Crystal; Space group; Functional; Remark; Result
germanium-antimony-selenium glass (14 at.% Ge, 35 at.% Sb and 51 at.% Se); -; ML-r2SCAN with HSE06's shift; "a learned potential made the glass; this method failed a lab check"; estimated Tauc gap energy ET 1.0 eV
NbTbO4; I41/amd; ML-r2SCAN meta-GGA; -; B0 140 GPa
ReRbCl4; Cmcm; ML-r2SCAN+rVV10; -; me* 10 mₑ
Zn0.1875Cd0.8125Se/In0.3125Ga0.6875As on InP(001); -; ML-HSE06 + SOC; this method failed a lab check; ΔEc (In0.3125Ga0.6875As relative to Zn0.1875Cd0.8125Se) 0.0 eV
YNi2(110) [Fd-3m]/La2O3(0001) [P-3m1]; -; ML-r2SCAN+rVV10; this method failed a lab check; work of interfacial separation 1.7 J m-2
AuPt on top of a-HfSiO4; -; ML-r2SCAN meta-GGA; a learned potential made the glass; rigid work of separation 0.5 J m-2
Ce3AlC; Pm-3m; ML-r2SCAN, quasi-harmonic to first order; -; mean linear thermal expansion coefficient at 300 K from r2SCAN 8 ppm/°C
Ni3Ca5; I4/mcm; ML-r2SCAN meta-GGA; -; ħω_p 2.3 eV